# Surrogate-model predictions (not simulated directly)

barium disilicide (No. 164), (01-11)-oriented surface by ML-r2SCAN meta-GGA → surface energy 0.51 J/m²
Ba3O2(O2) (No. 12), neutral barium vacancy (VBa), Ba-rich by ML-r2SCAN meta-GGA → formation energy 6.39 eV
Mg8MnS8O2 (R3) by ML-r2SCAN+rVV10 → mean linear thermal expansion at 300 K 8.9 ppm/K
Ti3O2Br2 (No. 47) by ML-r2SCAN meta-GGA → formation energy -2.05 eV per atom